Machine-learning estimates, not calculations

formula  space group  system  theory  remark  result
α-Al2O3  R-3c  nearest-neighbor pair of interstitial N and Cl at an O site  estimated HSE06  shallow levels aren't counted  depth of the +4/+3 level below the CBM 7.86 eV
germanium-I  -  pair made of vanadium at an interstitial site and Ag on a lattice site  estimated HSE  shallow levels aren't counted  transition level above valence band (0/-1) 0.64 eV
4H-SiC  P63mc  complex of one Ge atom in place of a host C atom and Ge at a site normally held by Si at nearest-neighbour separation  ML-HSE06  -  neutral-state association energy -0.1 eV
polar orthorhombic HfO2  -  Be on Hf's site next to La on Hf's site  ML-predicted HSE06  -  association energy for Be_Hf(+1) + La_Hf(0) → Be_Hf–La_Hf(+1) 1.59 eV